According to ML-HSE06 with spin–orbit coupling, ZnSe0.4375Te0.5625/GaAs0.375Sb0.625 on GaAs(001) (remark: this method failed a lab check) has a CBM of GaAs0.375Sb0.625 relative to ZnSe0.4375Te0.5625 of -0.28 eV. At the ML-HSE06 with spin–orbit coupling level, an In0.5Al0.1875Ga0.3125Sb/InxAl1−xAs (x = 0.9375) heterostructure, pseudomorphic on MgTe(110) (remark: this method failed a lab check) shows a CBM of In0.9375Al0.0625As relative to In0.5Al0.1875Ga0.3125Sb of -0.97 eV. At the ML-HSE06 with spin–orbit coupling level, an InxGa1−xAs (x = 0.125)/GaAs1−xPx (x = 0.25) heterostructure, pseudomorphic on GaAs(110) (remark: this method failed a lab check) shows a CBM of GaAs0.75P0.25 relative to In0.125Ga0.875As of 0.19 eV. At the ML-HSE06 with spin–orbit coupling level, a GaP1−xSbx (x = 0.125)/AlAs1−xPx (x = 0.75) heterostructure, pseudomorphic on GaAs(001) (remark: this method failed a lab check) shows a CBM of AlAs0.25P0.75 relative to GaP0.875Sb0.125 of -0.37 eV. At the ML-HSE06 with spin–orbit coupling level, an InAs1−xSbx (x = 0.0625)/In0.25Ga0.75As0.125Sb0.875 heterostructure, pseudomorphic on InAs(110) (remark: this method failed a lab check) shows a CBM of In0.25Ga0.75As0.125Sb0.875 relative to InAs0.9375Sb0.0625 of 0.71 eV. According to ML-HSE06 with spin–orbit coupling, a MgS1−xSex (x = 0.8125)/InxGa1−xAs (x = 0.3125) heterostructure, pseudomorphic on InP(001) (remark: this method failed a lab check) has a CBM of In0.3125Ga0.6875As relative to MgS0.1875Se0.8125 of -1.01 eV. At the ML-HSE06 with spin–orbit coupling level, an InxAl1−xP (x = 0.25)/Al0.0625Ga0.9375As0.75Sb0.25 heterostructure, pseudomorphic on GaAs(001) (remark: this method failed a lab check) shows a CBM of Al0.0625Ga0.9375As0.75Sb0.25 relative to In0.25Al0.75P of 0.18 eV. According to ML-HSE06 with spin–orbit coupling, a Si1−xGex (x = 0.53125)/AlAs1−xPx (x = 0.6875) heterostructure, pseudomorphic on GaAs(001) (remark: this method failed a lab check) has a CBM of AlAs0.3125P0.6875 relative to Si0.46875Ge0.53125 of -0.11 eV. According to ML-HSE06 with spin–orbit coupling, a Ge/Al0.0625Ga0.9375As0.5P0.5 heterostructure, pseudomorphic on Ge(001) (remark: this method failed a lab check) has a CBM of Al0.0625Ga0.9375As0.5P0.5 relative to Ge of 0.17 eV. At the ML-HSE06 with spin–orbit coupling level, an InxGa1−xAs (x = 0.25)/InxGa1−xP (x = 0.6875) heterostructure, pseudomorphic on GaAs(001) (remark: this method failed a lab check) shows a CBM of In0.6875Ga0.3125P relative to In0.25Ga0.75As of 0.22 eV. At the ML-HSE06 with spin–orbit coupling level, a CdTe/CdxMg1−xTe (x = 0.4375) heterostructure, pseudomorphic on CdS0.1875Te0.8125(001) (remark: this method failed a lab check) shows a CBM of Cd0.4375Mg0.5625Te relative to CdTe of 0.53 eV. According to ML-HSE06 with spin–orbit coupling, an InxGa1−xAs (x = 0.6875)/InAs1−xPx (x = 0.75) heterostructure, pseudomorphic on InP(110) (remark: this method failed a lab check) has a CBM of InAs0.25P0.75 relative to In0.6875Ga0.3125As of 0.27 eV.